Crystal; Space group; Case; Theory; Remark; Result
(H3O)Cl·5H2O; Pbcm; -; ML-r2SCAN+rVV10; -; mean electron mass 0.51 electron masses
RaTeO3; P2_1/m; (100) surface plane, from the bulk band edges; ML-HSE; -; ionization potential 5.77 eV
Eu2GeO3Cl2; I4/m; absolute temperature 300 K; ML-r²SCAN; -; isotopically pure lattice thermal conductivity 1.16 W/(m K)
CdTe0.0625Se0.9375/Ga0.0625In0.9375As interface (substrate: AlAs0.55Sb0.45(001)); -; -; ML-HSE06 + spin-orbit coupling; this method failed a lab check; electron barrier from the first layer into the second -0.18 eV
ZnBeSi2P4; I-4; antimony substituting for zinc; an ML model of the study of a defect (r2SCAN, against HSE06's band edges); further charges may be stable; defect's formation energy in mid-gap, under the growth that favours it 1.85 eV
MoRa2O5; P2_12_12_1; (010) surface plane; ML-r²SCAN; -; surface energy 0.48 J/m²
Bi4Ca3; Fdd2; (010) surface plane; ML-RPBE; -; adsorption energy of CO by RPBE -0.35 eV
bilayer Ta2CuS4; -; -; ML-r2SCAN+rVV10; this method failed a lab check; work of separation 0.400 J/m²
MgSrRb4K4I12; P1; (112) surface plane; ML-r2SCAN+rVV10; -; surface energy 0.21 J/m²
SrTl (111) covered by PbZrO3 (001); -; -; ML-r2SCAN+rVV10; this method failed a lab check; work of separation 1.52 J/m²
MnIn2Se3Te; P1; -; ML-r2SCAN+rVV10; without LO-TO splitting; top optical phonon 229 cm⁻¹
Al8Co3BeO16; P6_3mc; -; ML-r2SCAN+U; -; mean electron mass 13.8 electron masses
Rh3Ag3Gd2Pr4; Imm2; -; ML-r²SCAN; -; plasma frequency 2.74 eV
β-Al1.25In0.5Ga0.25O3/β-Ga1.5Al0.5O3 interface (substrate: β-Al0.5In0.5GaO3(001)); -; -; an ML model of a dielectric-dependent hybrid + spin-orbit coupling; this method failed a lab check; hole barrier from the first layer into the second -0.22 eV
AgYO3; Pbcm; absolute temperature 300 K; ML-r²SCAN; -; isotopically pure lattice thermal conductivity 8.4 W/(m K)
HfO2; P2_1/c; chromium substituting for hafnium; ML-PBE0; further charges may be stable; transition level above valence band (0/-1) 1.67 eV